crystal  space group  theory  hydrostatic bulk modulus [GPa]
Y2BeBi4  P-4m2  ML-r2SCAN+rVV10  59
CaPd6Sn  P4/mmm  ML-r2SCAN  134
Ti-Ni-Pt compound TiNiPt  C2/m, no. 12  ML-r2SCAN  209
indium palladium arsenide (In$_{3}$Pd$_{4}$As$_{4}$)  Immm, no. 71  ML-r2SCAN  98
Sc-Ni-In compound Sc$_{2}$NiIn$_{3}$  P6$_{3}$/mmc, no. 194  ML-r2SCAN  86
Sc-Rh-Zn compound ScRhZn$_{2}$  Fm$\bar{3}$m, no. 225  ML-r2SCAN  129
CaLaB12  Fm-3m  ML-r2SCAN  171
Ba-In-Ga-Sn compound Ba$_{2}$InGaSn$_{2}$  Pnma, no. 62  ML-r2SCAN+rVV10  35
YFe2Pd9  P4/mmm  ML-r2SCAN  168
calcium lanthanum indium oxide (CaLaInO$_{4}$)  Pca2$_{1}$, no. 29  ML-r2SCAN  124
sodium molybdenum chloride (Na$_{5}$Mo$_{3}$Cl$_{14}$)  Cccm, no. 66  ML-r2SCAN+U  18
barium calcium manganese silicide (Ba$_{7}$Ca$_{5}$Mn$_{10}$Si$_{2}$)  P$\bar{4}$m2, no. 115  ML-r2SCAN  24
Sc-Zr-Rh compound Sc$_{2}$Zr$_{2}$Rh$_{3}$  R$\bar{3}$m, no. 166  ML-r2SCAN  127
SrGaAlS4  Cmcm  ML-r2SCAN+rVV10  48
C$_{2}$NRu$_{3}$Sn$_{6}$Ta$_{9}$  C2/m, no. 12  ML-r2SCAN  171
SrCoCuAl5  Imm2  ML-r2SCAN  78
Zn-Fe-Pt compound ZnFe$_{9}$Pt$_{16}$  P2/m, no. 10  ML-r2SCAN  222
rubidium lithium aluminum fluoride (Rb$_{2}$LiAl$_{3}$F$_{12}$)  R$\bar{3}$m, no. 166  ML-r2SCAN  46
ordered Hf$_{0.5}$Ti$_{0.5}$B$_{2}$  Cmmm, no. 65  ML-r2SCAN  251
C$_{4}$H$_{10}$Cl$_{4}$O$_{2}$W  Cc, no. 9  ML-r2SCAN  11
Y2TiIn  P4/mmm  ML-r2SCAN  60
GaIr2Zn  P4/mmm  ML-r2SCAN  244
yttrium nickel silicide (YNi$_{2}$Si)  Pnma, no. 62  ML-r2SCAN  135
ZrOF2  Immm  ML-r2SCAN+rVV10  70